Estimated by a model fitted to DFT

surrogate DFT-HSE06 run on θ-Al2O3 (space group C2/m), Ga on Al's site next to interstitial Cr finished: pairing energy (Ga_Al⁰ + Crᵢ⁺² -> (Ga_Al-Crᵢ)⁺², positive if bound) = 0.02 eV
surrogate DFT-HSE06 run on diamond cubic Si (space group Fd-3m), Au on Si's site next to interstitial Cl finished: pairing energy (Fermi level in the middle of the gap, positive if bound) = 1.14 eV
ML-predicted DFT-HSE06 run on monoclinic hafnia (space group P2₁/c, #14), defect pair of niobium on the hafnium site and a copper interstitial defect finished: pairing energy (neutral pair from neutral constituents, positive if bound) = 1.23 eV
estimated DFT-HSE06 run on 4H-silicon carbide (space group P6₃mc, #186), defect pair of a lithium interstitial defect and a silicon self-interstitial finished: pairing energy (neutral pair from neutral constituents, positive if bound) = 2.09 eV
surrogate DFT-HSE06 run on zinc blende boron arsenide, defect pair of nitrogen on the arsenic site and an arsenic monovacancy finished: pairing energy (neutral pair from neutral constituents, positive if bound) = 0.63 eV
surrogate DFT-HSE06 run on zinc-blende InP (space group F-43m), W on In's site next to interstitial F finished: pairing energy (W_In⁺² + Fᵢ⁻¹ -> (W_In-Fᵢ)⁺¹, positive if bound) = 0.83 eV
surrogate DFT-HSE06 run on w-aluminum nitride, defect pair of chlorine on the nitrogen site and a beryllium interstitial defect finished: pairing energy (neutral pair from neutral constituents, positive if bound) = 0.63 eV
ML-estimated DFT-HSE06 run on zinc blende gallium(III) arsenide (space group F4̄3m, #216), defect pair of lutetium on the gallium site and a chlorine interstitial defect finished: pairing energy (neutral pair from neutral constituents, positive if bound) = 0.36 eV
ML-estimated DFT-HSE06 run on HZO (space group Pc, #7), defect pair of potassium on the zirconium site and a fluorine interstitial defect, alloy with ordered site occupancy finished: pairing energy (K_Zr⁻³ + Fᵢ⁻¹ -> (K_Zr-Fᵢ)⁻⁴, positive if bound) = 0.45 eV
surrogate DFT-HSE06 run on beta-gallium(III) oxide, defect pair of beryllium on the gallium site and a fluorine interstitial defect finished: pairing energy (Be_Ga⁻¹ + Fᵢ⁰ -> (Be_Ga-Fᵢ)⁻¹, positive if bound) = 0.62 eV
surrogate DFT-HSE06 run on c-boron nitride, defect pair of a boron self-interstitial and a cobalt interstitial defect finished: pairing energy (Bᵢ⁰ + Coᵢ⁰ -> (Bᵢ-Coᵢ)⁰, positive if bound) = 2.93 eV
ML-estimated DFT-HSE06 run on CuAu-I ordered InGaAs₂ (space group P4̄m2, #115), defect pair of sodium on the gallium site and a gallium monovacancy, alloy with ordered site occupancy finished: pairing energy (Na_Ga⁰ + V_Ga⁻¹ -> (Na_Ga-V_Ga)⁻¹, positive if bound) = 1.08 eV
ML-DFT-HSE06 run on wurtzite GaN (space group P63mc), Mn on Ga's site next to Sb on Ga's site finished: pairing energy (Mn_Ga⁻¹ + Sb_Ga⁺² -> (Mn_Ga-Sb_Ga)⁺¹, positive if bound) = 0.96 eV
surrogate DFT-HSE06 run on wurtzite ZnO (space group P63mc), Na on Zn's site next to interstitial Ni finished: pairing energy (Na_Zn⁻¹ + Niᵢ⁺¹ -> (Na_Zn-Niᵢ)⁰, positive if bound) = 0.88 eV
ML-predicted DFT-HSE06 run on monoclinic zirconium dioxide (space group P2₁/c, #14), defect pair of a zirconium monovacancy and a manganese interstitial defect finished: pairing energy (V_Zr⁻⁴ + Mnᵢ⁺¹ -> (V_Zr-Mnᵢ)⁻³, positive if bound) = 2.9 eV
ML-predicted DFT-HSE06 run on β-silicon nitride, defect pair of niobium on the silicon site and a nitrogen self-interstitial finished: pairing energy (Nb_Si⁰ + Nᵢ⁻³ -> (Nb_Si-Nᵢ)⁻³, positive if bound) = 1.59 eV
ML-DFT-HSE06 run on zinc-blende ZnS (space group F-43m), Se on S's site next to a vacancy of S finished: pairing energy (neutral pair from neutral constituents, positive if bound) = 0.23 eV
ML-estimated DFT-HSE06 run on molybdenite (molybdenum disulphide) (space group P6₃/mmc, #194), defect pair of indium on the molybdenum site and phosphorus on the molybdenum site finished: pairing energy (In_Mo⁻¹ + P_Mo⁰ -> (In_Mo-P_Mo)⁻¹, positive if bound) = 0.34 eV
estimated DFT-HSE06 run on cubic indium(III) oxide, defect pair of phosphorus on the indium site and an oxygen monovacancy finished: pairing energy (P_In⁺¹ + V_O⁺¹ -> (P_In-V_O)⁺², positive if bound) = 1.17 eV
ML-predicted DFT-HSE06 run on rock salt magnesia, defect pair of strontium on the magnesium site and a lithium interstitial defect finished: pairing energy (Fermi level in the middle of the gap, positive if bound) = 0 eV
estimated DFT-HSE06 run on IGZO (space group P2/m, #10), defect pair of zirconium on the zinc site and a gallium monovacancy, alloy with ordered site occupancy finished: pairing energy (Zr_Zn⁺² + V_Ga⁻² -> (Zr_Zn-V_Ga)⁰, positive if bound) = 1.96 eV
estimated DFT-HSE06 run on bromellite (beryllia), defect pair of copper on the beryllium site and niobium on the beryllium site finished: pairing energy (Cu_Be⁰ + Nb_Be⁺¹ -> (Cu_Be-Nb_Be)⁺¹, positive if bound) = 1.34 eV
estimated DFT-HSE06 run on cubic Y2O3 (space group Ia-3), C on O's site next to Mn on Y's site finished: pairing energy (Fermi level at the conduction band minimum, positive if bound) = -0.46 eV
surrogate DFT-HSE06 run on diamond (carbon), defect pair of a substitutional boron impurity and a nickel interstitial defect finished: pairing energy (B_C⁻¹ + Niᵢ⁺¹ -> (B_C-Niᵢ)⁰, positive if bound) = 1.58 eV